Estimates, from a fitted model

Columns: ML-estimated energy gap [eV]; ML-estimated Debye temperature [K]; ML-estimated volume per atom [Å³ per atom]; ML-estimated coefficient of linear thermal expansion [ppm/K]
VP(SeO4)2 | 2.57 394 12.8 14.0
YNi0.05BiPd0.95 | 0.08 238 24 12.0
Dy2In3I9Cl6 | 2.77 122 37 24.7
K3Ta3(YO6)2 | 4.34 409 14.4 10.0
AgH2S2O6 | 4.66 224 12.6 25.0
MgCoF4 | 5.40 520 11.4 12.0
Cu2I2O | 1.15 160 23 20.0
Hg3AsSe4Cl | 2.15 144 26 21.5
K1.8Cs1.2SbO4 [Cmc21] | 3.96 226 21 25.5
CoSiSe3 | 1.31 226 21 12.4
ordered MoS1.5Te0.5 | 1.55 279 19.4 8.7
K0.8Rb0.2Co5S8 | 0.69 338 17.3 14.3
Lu0.69Dy0.31VO4 | 3.64 406 13.1 4.5
SbSN [No. 14] | 1.87 229 21 14.7
RbTl5Se12 [No. 4] | 1.42 134 30 24.4
Al3AgP2S2 | 2.19 351 20 6.0
Ba0.9Sr0.1CuLa2O5 [C2] | 2.16 359 15.0 12.0
MnO3Sr2 | 2.69 426 15.1 12.5
La3Al2InS9 | 2.35 299 22 13.6
BaPd(ClO3)4 | 2.71 210 16.0 31.9
CsSmHgTe3 | 1.69 128 37 21.5
K0.05Na1.95SeBr6 | 2.22 149 30 38.2
Cu2ZnAsSe4 | 1.23 255 22 9.9
TiV2O7 | 2.35 435 15.2 0.7
In0.98TePb0.02 | 0.45 160 31 22.3
NaYSe1.95S0.05O6 | 5.13 321 14.8 20.5
GdFe0.6Ga0.4O3 | 2.40 465 11.6 9.5
KCsSe | 2.90 140 40 32.7
BeO0.37S0.63 | 5.05 793 11.4 8.1
LiF0.75Cl0.25 | 10.34 582 10.7 37.2
KAs(MoO4)2 | 3.05 265 15.2 26.7
Na2MnSn2Se6 | 1.65 169 28 17.3